Estimated by a model fitted to DFT

ML-predicted HSE06 gives W on Hf's site next to Y on Hf's site in HfO2 (Pca21) (remark: shallow levels aren't counted) a transition level above valence band (+1/0) of 3.18 eV. ML-HSE06 predicts that a defect pair of a vanadium-for-C substitution and an Al-for-Si substitution in 4H-silicon carbide (remark: shallow levels aren't counted) has a transition level above valence band (+1/0) of 0.97 eV. estimated HSE06 gives a defect pair of Li in an interstitial position and a N-for-O substitution in hexagonal lanthanum oxide (remark: shallow levels aren't counted) a transition level above valence band (+3/+1) of 1.8 eV. ML-estimated HSE06 predicts that I on O's site next to interstitial H in alpha-quartz SiO2 (P3221) (remark: shallow levels aren't counted) has a transition level above valence band (0/-1) of 7.7 eV. ML-HSE06 predicts that a defect pair of Cu in an interstitial position and a Hf-for-Al substitution in theta-alumina (remark: shallow levels aren't counted) has a transition level above valence band (-1/-2) of 6.39 eV. ML-estimated HSE06 predicts that Al on Hf's site next to La on Hf's site in HfSiO4 (I41/amd) (remark: shallow levels aren't counted) has a transition level above valence band (-1/-2) of 1.33 eV. estimated HSE06 gives a defect pair of N in an interstitial position and a Ca-for-Mg substitution in magnesium oxide (remark: shallow levels aren't counted) a transition level above valence band (0/-1) of 3.1 eV. ML-estimated HSE06 gives a defect pair of Fe in an interstitial position and a Mg-for-Zr substitution in monoclinic zirconia (No. 14) (remark: shallow levels aren't counted) a transition level above valence band (+1/0) of 2.23 eV.